# Surrogate-model predictions for materials that may not exist (not calculations)

Q: What does ML-LDA give for Ho6Zn9Ga3N4 in Pmmm?
A: The Young's modulus of elasticity is 184 GPa.

Task: estimate the ML-r²SCAN result for Mg2GaF7 in P21/c.
Answer: Young's modulus of elasticity 125 GPa

Task: estimate the ML-r2SCAN+rVV10 result for Sr<sub>10</sub>Sb<sub>4</sub>S<sub>3</sub> in I4/mmm.
Answer: Young's modulus of elasticity 56 GPa

Task: estimate the ML-r²SCAN result for CrBe<sub>16</sub>Sn<sub>7</sub>Ge<sub>8</sub>As<sub>32</sub> in P-4.
Answer: Young's modulus of elasticity 119 GPa

Task: estimate the ML-LDA result for Nb<sub>4</sub>AuC<sub>3</sub> (niobium gold carbide) in P6<sub>3</sub>/mmc.
Answer: Young's modulus of elasticity 301 GPa

Task: estimate the ML-r²SCAN result for the Hf-Pd-Ni compound Hf<sub>2</sub>PdNi in Amm2.
Answer: Young's modulus of elasticity 114 GPa

Task: estimate the ML-r²SCAN result for the Ca-Mg-Rh compound Ca<sub>2</sub>Mg<sub>2</sub>Rh in Cmce.
Answer: Young's modulus of elasticity 48.3 GPa

Task: estimate the ML-r²SCAN result for sodium ruthenium indium hydride (NaRuInH6) in Imma.
Answer: Young's modulus of elasticity 76 GPa

Q: What does ML-r2SCAN+U give for Li4GaCr3Si4O16 in P2?
A: The Young's modulus of elasticity is 207 GPa.

Task: estimate the ML-r2SCAN+U result for Ag2Co2F7 in Fd-3m.
Answer: Young's modulus of elasticity 81 GPa

Q: What does ML-r²SCAN give for full-Heusler Fe<sub>2</sub>ZrSi?
A: The Young's modulus of elasticity is 321 GPa.

Q: What does ML-r²SCAN give for La5RuGe2 in Pbam?
A: The Young's modulus of elasticity is 64 GPa.

Task: estimate the ML-r²SCAN result for the Pd-Mo compound Pd<sub>13</sub>Mo<sub>3</sub> in Amm2.
Answer: Young's modulus of elasticity 197 GPa

Q: What does ML-r2SCAN+U+rVV10 give for Sr2CrO4 in P21/c?
A: The Young's modulus of elasticity is 109 GPa.

Task: estimate the ML-r2SCAN+U result for CrVW<sub>2</sub>O<sub>8</sub> (chromium vanadium tungsten oxide) in Cmmm.
Answer: Young's modulus of elasticity 293 GPa

Task: estimate the ML-r²SCAN result for RbMg4Se3 in P4/mmm.
Answer: Young's modulus of elasticity 34.8 GPa

Q: What does ML-GGA-PBEsol give for Ti9Ge8O2 in R-3m?
A: The Young's modulus of elasticity is 213 GPa.

Q: What does ML-r²SCAN give for Y<sub>5</sub>AlSnGe<sub>2</sub> (yttrium aluminum tin germanide) in P-6m2?
A: The Young's modulus of elasticity is 99 GPa.

Q: What does ML-r²SCAN give for Y<sub>4</sub>Sc<sub>9</sub>Si<sub>3</sub>Ni<sub>6</sub>Sn<sub>4</sub> in P-3m1?
A: The Young's modulus of elasticity is 129 GPa.

Q: What does ML-r²SCAN give for ordered BeAs<sub>0.5</sub>P<sub>0.5</sub> in P2<sub>1</sub>2<sub>1</sub>2<sub>1</sub>?
A: The Young's modulus of elasticity is 178 GPa.

Task: estimate the ML-r²SCAN result for Tm<sub>3</sub>AsSe<sub>2</sub> in Immm.
Answer: Young's modulus of elasticity 128 GPa

Task: estimate the ML-r²SCAN result for strontium orthogermanate in Fddd.
Answer: Young's modulus of elasticity 84 GPa

Q: What does ML-r²SCAN give for the Pd-Pt-Ag compound Pd<sub>2</sub>PtAg<sub>2</sub> in R-3m?
A: The Young's modulus of elasticity is 143 GPa.

Task: estimate the ML-r2SCAN+U result for LaCr<sub>2</sub>O<sub>4</sub> (lanthanum chromium oxide) in C2/c.
Answer: Young's modulus of elasticity 168 GPa